Surrogate-model predictions

According to ML-estimated DFT-HSE06, a tin-for-gallium substitution paired with a manganese-for-gallium substitution in zincblende gallium(III) arsenide has a binding energy (positive if they attract) (between neutral defects) of 1.32 eV.
At the ML-DFT-HSE06 level, a sodium-for-gallium substitution paired with an iron-for-gallium substitution in wurtzite gallium(III) nitride in P6_3mc, hexagonal shows a binding energy (positive if they attract) (Fermi level at mid-gap) of 0.13 eV.
According to ML-DFT-HSE06, copper in an interstitial position paired with a nitrogen-for-oxygen substitution in α-quartz silicon dioxide in P3_221, trigonal has a binding energy (positive if they attract) (N_O(0) + Cu_i(+1) → N_O–Cu_i(+1)) of 1.33 eV.
At the ML-DFT-HSE06 level, a zirconium-on-oxygen antisite defect paired with a lanthanum-for-zirconium substitution in HZO in Pc, monoclinic (ordered alloy) shows a binding energy (positive if they attract) (La_Zr(-1) + Zr_O(-2) → La_Zr–Zr_O(-3)) of 0.15 eV.
At the ML-predicted DFT-HSE06 level, nickel in an interstitial position paired with a germanium-for-silicon substitution in 3C-silicon carbide in F-43m, cubic shows a binding energy (positive if they attract) (Ge_Si(0) + Ni_i(+1) → Ge_Si–Ni_i(+1)) of 0.01 eV.
At the ML-predicted DFT-HSE06 level, C on Ga's site next to C on O's site in β-Ga2O3 in C2/m shows a binding energy (positive if they attract) (Fermi level at mid-gap) of 2.08 eV.
At the ML-predicted DFT-HSE06 level, Lu on Si's site next to Sn on Si's site in beta-Si3N4 in P63/m shows a binding energy (positive if they attract) (between neutral defects) of 0.05 eV.
According to surrogate DFT-HSE06, a calcium-for-indium substitution paired with a silver-for-indium substitution in bixbyite indium sesquioxide has a binding energy (positive if they attract) (Fermi level at mid-gap) of 0.3 eV.